Machine-learning estimates, not calculations

Within ML-HSE06, the first-neighbour pair formed by Si at a site normally held by C and substitutional Cu on the C site in diamond is found to have a binding energy associated with Cu_C(-1) + Si_C(0) → Cu_C–Si_C(-1) of 1.6 eV.